According to ML-r²SCAN+rVV10, Rb4UCu9AgS9 [P21, monoclinic] has an average linear thermal expansivity at T = 300 K of 20 ×10⁻⁶ K⁻¹.
According to ML-r²SCAN, PtNb deposited on a-SiO2 (remark: a learned potential made the glass) has an unrelaxed work of adhesion of 1.3 J/m2.
According to ML-r²SCAN, the Li8Nb2O9 (20-3) surface [P-1, triclinic] has an ionization potential (IP) of 5.7 eV.
According to ML-r²SCAN, Pb(SeO3)2 [P21/c, monoclinic] has a shear modulus of elasticity of 19 GPa.
At the ML-r²SCAN+rVV10 level, Ba6As2PCl3 [C2/m, monoclinic] shows a hole effective mass m_h* of 5 m_0.
At the ML-r²SCAN+rVV10 with HSE06 band edges level, interstitial Li in Bi2O2(TeO3) [Aem2] (in the growth that favours it most) (remark: further charges may be stable) shows a defect formation energy at mid-gap of 0.6 eV.
According to ML-r²SCAN+D3, non-crystalline Ga0.09Si0.06Te0.05S0.8 (remark: a learned potential made the glass) has an energy of formation per atom of -0.2 eV atom⁻¹.
According to ML-r²SCAN, a-Fe0.42Co0.4B0.18 (remark: a learned potential made the glass; the modulus is about 15% above a fully relaxed glass's) has a modulus of elasticity of 174 GPa.
According to ML-r²SCAN, Re3La deposited on a-Al2O3, interfacial oxygen 7 nm⁻² (remark: a learned potential made the glass; this method failed a lab check) has an effective work function (EWF) of 3.5 eV.
At the ML-HSE06 + spin-orbit coupling level, MgSe0.625Te0.375/In0.6875Al0.3125As on InAs(001) (remark: this method failed a lab check) shows a valence band offset E_v(MgSe0.625Te0.375) − E_v(In0.6875Al0.3125As) of -1.0 eV.
At the ML-HSE06 on a learned potential's paths level, silver interstitial migration in AgAlTe2 (silver aluminum telluride) [I-42d, tetragonal] (ion charge: 1, path: the easiest) shows an E_mig of 0.1 eV.
According to ML-GGA-PBEsol, the (11-21) surface plane of Nb2C (diniobium carbide) [P-31m, trigonal] has a work function φ of 4.4 eV.